Compound, Space group, Case, Method, Remark, Result
NiPd3Au6, Cmc21, (010) face, ML-r²SCAN, -, electron work function 5.17 eV
Ag2GeSiTe4, I-42m, (001) surface, ML-r²SCAN+rVV10, -, E_vac − E_VBM 4.71 eV
non-crystalline Al-Y-La-O (cation ratio Al:Y:La = 38:36:26), -, -, ML-r²SCAN, a learned potential made the glass, formation energy per atom (ΔE_f) -3.47 eV/atom
Nb5N2, R-3m, (01-12) face, ML-r²SCAN, -, γ_surf 2.50 J m-2
"Zn0.0625Cd0.75Mg0.1875S/In0.5Ga0.5As0.125P0.875, strained to AlAs (001)", -, -, ML-HSE06 with spin–orbit coupling, this method failed a lab check, conduction band step from Zn0.0625Cd0.75Mg0.1875S to In0.5Ga0.5As0.125P0.875 0.41 eV
Rh3VS6, R3, -, ML-r²SCAN+U, -, ΔE_f -0.70 eV/atom
Hf (10-11) (P63/mmc) on MgI2 (0001) (P-3m1), -, -, ML-r²SCAN+rVV10 with HSE06 band edges, this method failed a lab check, electron injection barrier 0.57 eV
Ag2Hg2GeO5, P21, -, ML-r²SCAN+rVV10, without LO-TO splitting, highest-frequency Γ mode without LO–TO splitting 769 cm^-1
SrPd2As2, I4/mmm, "neutral As vacancy, As-rich", ML-r²SCAN, -, defect formation energy 1.60 eV
Ba(BF4)2 (barium tetrafluoroborate), C2/m, -, ML-r²SCAN, -, bulk modulus K 34.5 GPa
Fr2Ba3Mo3Re2O20, Cc, -, ML-r²SCAN, -, modulus of rigidity 14.9 GPa
Si14Te7As3Se4, R3, -, ML-optB86b-vdW, -, predicted electronic band gap 0.00 eV